Neural-network predictions for possibly hypothetical materials:

[ML-r²SCAN] Cs₆NaLiHf₄O₁₂ in #84: electronic permittivity = 3.03
[ML-r²SCAN] BiScTe3 in R3c: electronic permittivity by r2SCAN = 15.5
[ML-r²SCAN] Li₃Hg₂ZnAs₃ in #44: electronic permittivity by r2SCAN = 15.4
[ML-HSE] Os4ZnAl6Si in C2: electronic permittivity = 16.8
[ML-r2SCAN+U and PBEsol+U] PbNi2GeO6 in R3: electronic permittivity = 6.75
[ML-r²SCAN] Sn₁₅TiO₁₇ in #25: electronic permittivity by r2SCAN = 6.11
[ML-HSE] RbLiThS₃ in #63: electronic permittivity = 4.20
[ML-r²SCAN] Al₅O₃N₃ in #25: electronic permittivity by r2SCAN = 3.34